Surrogate-model predictions

## LiTl(110) (Pm-3m) on top of Bi12GeO20(100) (I23)
estimated r2SCAN+rVV10 results
remark: this method failed a lab check: work of separation
separation work: 1.24 J/m^2

## TmMg(110) (Pm-3m) on top of NiSi2(111) (Fm-3m)
estimated r2SCAN+rVV10 results
separation work: 2.97 J/m^2

## TiSe(10-10) (P6_3/mmc) on top of MgBr2(0001) (P-3m1)
estimated r2SCAN+rVV10 results
remark: this method failed a lab check: work of separation
separation work: 0.18 J/m^2

## LaPt2(111) (Fd-3m) on top of Ba2MgWO6(111) (Fm-3m)
estimated r2SCAN+rVV10 results
remark: this method failed a lab check: work of separation
separation work: 2.72 J/m^2

## Be(0001) (P6_3/mmc) on top of Gd2BiO2(001) (I4/mmm)
estimated r2SCAN+rVV10 results
separation work: 2.38 J/m^2

## Pnma Ni3B(011) on Pbcn MgNb2O6(110)
estimated r2SCAN+rVV10 results
remark: this method failed a lab check: work of separation
separation work: 1.66 J/m^2

## Cmcm NbB(111) on Fm-3m Al(100)
estimated r2SCAN+rVV10 results
separation work: 3.67 J/m^2

## Pd2Si(10-10) (P-62m) on top of Ta2C(10-10) (P-3m1)
estimated r2SCAN+rVV10 results
separation work: 4.74 J/m^2

## Pa-3 CuS2(100) on Cmc21 SrBi2Ta2O9(100)
estimated r2SCAN+rVV10 results
remark: this method failed a lab check: work of separation
separation work: 0.72 J/m^2

## IrO2(110) (P4_2/mnm) on top of MnAl(001) (P4/mmm)
estimated r2SCAN+rVV10 results
separation work: 4.34 J/m^2

## Ti2O(10-10) (P-3m1) on top of InF3(11-20) (R-3c)
estimated r2SCAN+rVV10 results
remark: this method failed a lab check: work of separation
separation work: 4.07 J/m^2

## Pm-3m TbMg(110) on Cmcm YSi(010)
estimated r2SCAN+rVV10 results
separation work: 1.52 J/m^2

## AgMg(110)–Ti-ended Mn5Si3-structured Ti5Si3(0001) interface
estimated r2SCAN+rVV10 results
remark: this method has passed no lab check, and failed one on pairs that react
ideal work of separation (W_sep): 2.34 J/m^2

## Cu(100) (Fm-3m) on top of Cr2O3(0001) (R-3c)
estimated r2SCAN+rVV10 results
remark: this method failed a lab check: work of separation
separation work: 1.78 J/m^2

## Pnma Ru2Si(010) on Fm-3m SrSe(100)
estimated r2SCAN+rVV10 results
remark: this method failed a lab check: work of separation
separation work: 1.23 J/m^2

## HfW2(110) (Fd-3m) on top of AgScO2(01-12) (R-3m)
estimated r2SCAN+rVV10 results
remark: this method failed a lab check: work of separation
separation work: 2.64 J/m^2

## Pb(111) (Fm-3m) on top of SiC(111)A (F-43m)
estimated r2SCAN+rVV10 results
remark: this method failed a lab check: work of separation
separation work: 2.06 J/m^2

## Fm-3m Al(111) on P63/mmc Mg(10-11)
estimated r2SCAN+rVV10 results
separation work: 1.51 J/m^2

## Pt(110) (Fm-3m) on top of BaSnO3(110) (Pm-3m)
estimated r2SCAN+rVV10 results
remark: this method failed a lab check: work of separation
separation work: 1.92 J/m^2

## R-3c Zr3O(0001) on P6/mmm SrAg5(0001)
estimated r2SCAN+rVV10 results
separation work: 2.97 J/m^2

## LaZn5(0001) (P6/mmm) on top of NdCd(111) (Pm-3m)
estimated r2SCAN+rVV10 results
separation work: 2.66 J/m^2

## PdS(110) (P4_2/m) on top of CeO2(110) (Fm-3m)
estimated r2SCAN+rVV10 results
separation work: 0.79 J/m^2

## BaNb4O6(001) (P4/mmm) on top of PbClF(001) (P4/nmm)
estimated r2SCAN+rVV10 results
remark: this method failed a lab check: work of separation
separation work: 0.76 J/m^2

## BN(110) (F-43m) on top of GeO2(10-11) (P3_121)
estimated r2SCAN+rVV10 results
separation work: 1.58 J/m^2

## SrHg(110) (Pm-3m) on top of BaTi2O5(001) (C2)
estimated r2SCAN+rVV10 results
remark: this method failed a lab check: work of separation
separation work: 0.98 J/m^2

## Pm-3m MgAu(110) on R3c BiAlO3(11-20)
estimated r2SCAN+rVV10 results
remark: this method failed a lab check: work of separation
separation work: 1.48 J/m^2

## Ni(111) on NiSi(011) (MnP structure)
estimated r2SCAN+rVV10 results
remark: this method has passed no lab check, and failed one on pairs that react
ideal work of separation (W_sep): 3.9 J/m^2

## MoO2(101) (P4_2/mnm) on top of YB2(11-20) (P6/mmm)
estimated r2SCAN+rVV10 results
separation work: 2.75 J/m^2

## Ce(111)–Ta-ended ε-Fe2N-structured Ta2N(10−11) interface
estimated r2SCAN+rVV10 results
remark: this method has passed no lab check, and failed one on pairs that react
ideal work of separation (W_sep): 3.76 J/m^2

## CrBr3(0001) (R-3) on top of Cs2GeF6(111) (Fm-3m)
estimated r2SCAN+rVV10 results
separation work: 0.19 J/m^2

## FeAl3Si2(110) (Pbcn) on top of PtCoO2(0001) (R-3m)
estimated r2SCAN+rVV10 results
separation work: 6.01 J/m^2

## TaRu(110) (P4/mmm) on top of C(111) (Fd-3m)
estimated r2SCAN+rVV10 results
remark: this method failed a lab check: work of separation
separation work: 6.1 J/m^2